A fitted model's guesses (not calculations):

Formula & Functional & Remark & Result \\
\hline
In$_{0.4375}$Ga$_{0.5625}$As$_{0.875}$P$_{0.125}$–In$_{0.5}$Al$_{0.25}$Ga$_{0.25}$As heterointerface, coherently strained to (110)-oriented InP & ML-HSE06 + spin-orbit coupling & this method failed a lab check & conduction band step from In$_{0.4375}$Ga$_{0.5625}$As$_{0.875}$P$_{0.125}$ to In$_{0.5}$Al$_{0.25}$Ga$_{0.25}$As 0.22 eV \\
Al$_{0.875}$Ga$_{0.125}$As–In$_{0.75}$Al$_{0.25}$P heterointerface, coherently strained to (110)-oriented GaAs & ML-HSE06 + spin-orbit coupling & this method failed a lab check & conduction band step from Al$_{0.875}$Ga$_{0.125}$As to In$_{0.75}$Al$_{0.25}$P -0.02 eV \\
InAs$_{0.4375}$P$_{0.5625}$–In$_{0.8125}$Al$_{0.1875}$As heterointerface, coherently strained to (001)-oriented In$_{0.875}$Al$_{0.125}$As & ML-HSE06 + spin-orbit coupling & this method failed a lab check & conduction band step from InAs$_{0.4375}$P$_{0.5625}$ to In$_{0.8125}$Al$_{0.1875}$As -0.01 eV \\
In$_{0.125}$Ga$_{0.875}$As$_{0.625}$Sb$_{0.375}$–In$_{0.0625}$Ga$_{0.9375}$Sb heterointerface, coherently strained to (001)-oriented InP & ML-HSE06 + spin-orbit coupling & this method failed a lab check & conduction band step from In$_{0.125}$Ga$_{0.875}$As$_{0.625}$Sb$_{0.375}$ to In$_{0.0625}$Ga$_{0.9375}$Sb 0.49 eV \\
Mg$_{0.0625}$Cd$_{0.0625}$Zn$_{0.875}$O–Mg$_{0.25}$Cd$_{0.0625}$Zn$_{0.6875}$O heterointerface, coherently strained to (0001)-oriented In$_{0.3125}$Al$_{0.6875}$N & ML-HSE06 + spin-orbit coupling & this method failed a lab check & conduction band step from Mg$_{0.0625}$Cd$_{0.0625}$Zn$_{0.875}$O to Mg$_{0.25}$Cd$_{0.0625}$Zn$_{0.6875}$O 0.25 eV \\
InAs/In0.25Al0.75As0.8125Sb0.1875 on InP(001) & ML-HSE06 + spin-orbit coupling & this method failed a lab check & conduction band step from InAs to In$_{0.25}$Al$_{0.75}$As$_{0.8125}$Sb$_{0.1875}$ 1.05 eV \\
Al$_{0.25}$Ga$_{0.75}$As–AlAs$_{0.5}$P$_{0.5}$ heterointerface, coherently strained to (110)-oriented Ge & ML-HSE06 + spin-orbit coupling & this method failed a lab check & conduction band step from Al$_{0.25}$Ga$_{0.75}$As to AlAs$_{0.5}$P$_{0.5}$ -0.24 eV \\
Hg$_{0.375}$Cd$_{0.125}$Mg$_{0.5}$Te–In$_{0.125}$Al$_{0.8125}$Ga$_{0.0625}$Sb heterointerface, coherently strained to (110)-oriented MgSe$_{0.1875}$Te$_{0.8125}$ & ML-HSE06 + spin-orbit coupling & this method failed a lab check & conduction band step from Hg$_{0.375}$Cd$_{0.125}$Mg$_{0.5}$Te to In$_{0.125}$Al$_{0.8125}$Ga$_{0.0625}$Sb 0.44 eV \\